Estimated by a model fitted to DFT

| Formula | Theory | Remark | Work of separation [J/m2] |
|---|---|---|---|
| P6/mmm YSi2(10-10) on I4/mmm Cs2HgO2(001) | ML-estimated r2SCAN+rVV10 | this method failed a lab check: work of separation | 0.36 |
| GeSe (100) with an AlSb (110) overlayer | ML-estimated r2SCAN+rVV10 | - | 0.42 |
| P6/mmm CoSn(10-10) on I4/mmm MoSi2(001) | ML-estimated r2SCAN+rVV10 | - | 2.85 |
| hexagonal CdSe (11-20) with an In (001) overlayer | ML-estimated r2SCAN+rVV10 | this method failed a lab check: work of separation | 0.49 |
| TiAlN2 (001) [rock salt (100)] with a Ru (10-11) overlayer | ML-estimated r2SCAN+rVV10 | - | 3.83 |
| P6222 TaGe2(10-11) on Fm-3m Ir(111) | ML-estimated r2SCAN+rVV10 | - | 3.97 |
| YSi (001) with a NiAl (110) overlayer | ML-estimated r2SCAN+rVV10 | - | 2.21 |
| ScPtSb (100) with a VIr3 (110) overlayer | ML-estimated r2SCAN+rVV10 | this method failed a lab check: work of separation | 3.33 |
| Fm-3m CaF2(111) on P63/mmc CuScO2(10-10) | ML-estimated r2SCAN+rVV10 | - | 0.97 |
| Ta (100) with a HoRh (111) overlayer | ML-estimated r2SCAN+rVV10 | - | 4.3 |
| TmIn3 (110) with a RuO2 (110) overlayer | ML-estimated r2SCAN+rVV10 | - | 3.2 |
| BeAl2O4 (100) with a Sn (100) overlayer | ML-estimated r2SCAN+rVV10 | this method failed a lab check: a work of adhesion's change between two substrates | 0.94 |
| RbDyS2 (0001) with a Ti3InN (100) overlayer | ML-estimated r2SCAN+rVV10 | this method failed a lab check: work of separation | 0.29 |
| Er (0001) with a Ni2Ge (101) overlayer | ML-estimated r2SCAN+rVV10 | - | 3.58 |
| Fm-3m NiSi2(111) on Cmcm LaRh(001) | ML-estimated r2SCAN+rVV10 | - | 2.65 |
| Fm-3m CdF2(111) on C2/c Ta2O5(110) | ML-estimated r2SCAN+rVV10 | - | 0.98 |
| As2Te3 (100) with a TaNi3 (001) overlayer | ML-estimated r2SCAN+rVV10 | this method failed a lab check: work of separation | 1.98 |
| Nb3Ge (100) with a Na (110) overlayer | ML-estimated r2SCAN+rVV10 | - | 1.24 |
| rock salt-structured TaN (110) with a Rh (001) overlayer | ML-estimated r2SCAN+rVV10 | this method has passed no lab check, and failed one on pairs that react | 5.23 |
| NaCl (100) with a LiPb (11-20) overlayer | ML-estimated r2SCAN+rVV10 | this method failed a lab check: work of separation | 0.3 |
| Rb2Se (111) with a hexagonal MoTe2 (0001) overlayer | ML-estimated r2SCAN+rVV10 | - | 0.23 |
| InS (010) with a ThSe2 (001) overlayer | ML-estimated r2SCAN+rVV10 | - | 0.92 |
| F-43m InP(100) on Pnma Cs2S(001) | ML-estimated r2SCAN+rVV10 | - | 0.72 |
| PdTe (10-10) with a SmRh (110) overlayer | ML-estimated r2SCAN+rVV10 | - | 2.01 |